Estimates, from a fitted model

As for AgMg1.6Hg0.4AlTe4, its ML-estimated energy gap is 1.81 eV.

Near room temperature, the ML-estimated band gap of GaAs0.94P0.06 is 1.40 eV.